Read every value below as a machine-learned estimate of what the stated method would give, not as a calculation or measurement. Some random noise has been added.

The estimated HSE06 data give the binding energy of the complex (neutral pair from neutral constituents, positive if bound) for gallium on a lattice site neighboring selenium on a lattice site in diamond cubic Si (Fd-3m, #227) as 2.07 eV.
At the estimated HSE06 level, the interstitial-to-cluster binding energy for the Zr_i defect attached to a vacancy whose nearest neighbours include four In in diamond cubic Si (Fd-3m) (remark: all defects neutral) is 1.04 eV.
Evaluating the binding energy (positive if they attract) (between neutral defects) for Na_Si-C_Ge in zincblende Si0.5Ge0.5 (alloy in an ordered configuration) with estimated HSE06 gives 1.58 eV.
As for the W-Ag pair (W_Si–Ag_Si) in zinc-blende Si₀.₅Ge₀.₅ (ordered alloy structure), the pair binding energy (isolated defects minus complex) for neutral pair from neutral constituents with estimated HSE06 comes out at 0.3 eV.
Using estimated HSE06, we find that the E_b (energy cost of separating the pair) for neutral pair from neutral constituents for the Ru_i-Na_i complex in zinc-blende SiGe (atomically ordered alloy) is about 0.7 eV.
